Output of a DFT surrogate for known or invented materials

When the YVO4(100)–Sb(0001) interface is calculated with ML-r²SCAN+rVV10 with HSE06 band edges, the electron barrier height is 0.39 eV.